ML-r2SCAN+rVV10 predicts that double-layer Pd$_{2}$SbTe$_{2}$ (remark: this method failed a lab check) has a work of adhesion of 0.591 J m-2.

ML-r2SCAN+rVV10 predicts that a hexagonal Mg(0001)/δ-NbN(100) junction (remark: this method failed a lab check) has an interfacial work of separation of 1.32 J m-2.

ML-r2SCAN+rVV10 predicts that Rh(111) in contact with TaN-ended Ta$_{2}$N(−12−11) (remark: this method failed a lab check) has an interfacial work of separation of 5.09 J m-2.

ML-r2SCAN+rVV10 with HSE06 band edges gives α-GaGeTe(0001)/tetragonal AgAlSe$_{2}$(110) a VBO (GaGeTe − AgAlSe$_{2}$) of 1.52 eV.